Surrogate-model predictions

Task: estimate the estimated r2SCAN result for Cd(N) diffusing via V(N) in WC-type TaN.
Answer: migration barrier 4.95 eV

Q: What does surrogate r2SCAN give for Ga hopping via vacancies in TiC (space group Fm-3m) (rock-salt, on C's site, paired with a vacancy of C)?
A: The kinetic barrier to long-range diffusion is 4.94 eV.

Q: What does ML-r2SCAN give for Mo-site In with an adjacent Mo vacancy in Mo (space group Im-3m) (bcc)?
A: The activation energy for migration is 1.7 eV.

Task: estimate the surrogate r2SCAN result for interstitially diffusing Ge with charge -2 in bulk 2H-WSe2.
Answer: migration barrier 1.24 eV

Task: estimate the ML-estimated HSE06 result for As on the O site paired with a O vacancy with charge -1 in α-quartz SiO2.
Answer: kinetic barrier to long-range diffusion 4.83 eV

Task: estimate the surrogate r2SCAN result for mobile interstitial Ta in the +4 charge state in litharge-type SnO.
Answer: migration barrier 1.29 eV

Q: What does ML-predicted HSE06 give for Ta migration by the interstitial mechanism in WS2 (space group P63/mmc) (bulk 2H, charge -1)?
A: The activation energy for migration is 1.51 eV.

Task: estimate the ML-HSE06 result for diffusing Au interstitials in the -1 charge state in Si (diamond-cubic).
Answer: migration barrier 0.73 eV